Learned estimates of DFT results for real and hypothetical materials

Crystal, Space group, Case, Method, Surface energy [J/m^2]
indium telluride (InTe), No. 194, (10-10) facet, ML-r2SCAN+rVV10, 0.46